Estimates for ideal, clean interfaces

At the surrogate r²SCAN+rVV10 level, Pnma Ni<sub>2</sub>Ge(001) deposited on Cmce FeSi<sub>2</sub>(010) (remark: this method failed a lab check: work of separation) shows a work of separation of 3.43 J/m².
According to surrogate r²SCAN+rVV10, I4<sub>1</sub>/amd Mo<sub>2</sub>N(100) deposited on Pm-3m MgPd(110) has a work of separation of 2.57 J/m².
At the surrogate r²SCAN+rVV10 level, P4<sub>2</sub>/m PdS(001) deposited on Fm-3m SnF<sub>3</sub>(100) shows a work of separation of 0.45 J/m².
At the surrogate r²SCAN+rVV10 level, Cmcm TiSi<sub>2</sub>(010) deposited on P4/mbm Hf<sub>3</sub>Si<sub>2</sub>(100) shows a work of separation of 4.26 J/m².
At the surrogate r²SCAN+rVV10 level, Fm-3m TiC(100) deposited on P6<sub>3</sub>/mmc SrAgP(10-12) (remark: this method failed a lab check: work of separation) shows a work of separation of 1.38 J/m².
According to surrogate r²SCAN+rVV10, R-3m Bi4Se3(0001) on P63/mmc TaS2(0001) has a work of separation of 0.48 J/m².
According to surrogate r²SCAN+rVV10, Im-3m V(100) deposited on Fd-3m LuRh<sub>2</sub>(111) has a work of separation of 5.12 J/m².
According to surrogate r²SCAN+rVV10, R-3 NaBiO<sub>3</sub>(0001) deposited on P4<sub>2</sub>/mnm NiF<sub>2</sub>(101) has a work of separation of 0.5 J/m².
At the surrogate r²SCAN+rVV10 level, Pnma HfSi(001) deposited on I4<sub>1</sub>/a BaWO<sub>4</sub>(101) (remark: this method failed a lab check: work of separation) shows a work of separation of 1.01 J/m².
At the surrogate r²SCAN+rVV10 level, Pmmn TaNi<sub>3</sub>(010) deposited on Cmcm TaB(111) shows a work of separation of 5.16 J/m².
According to surrogate r²SCAN+rVV10, Fm-3m Ag(110) deposited on Pnma Ni<sub>2</sub>Si(001) has a work of separation of 2.61 J/m².
At the surrogate r²SCAN+rVV10 level, C2/m CuAl(001) deposited on R-3c Zr<sub>3</sub>O(10-11) shows a work of separation of 3.22 J/m².